1. RuY2O6 (C2/c): ML-r²SCAN electron effective mass 10.7 mₑ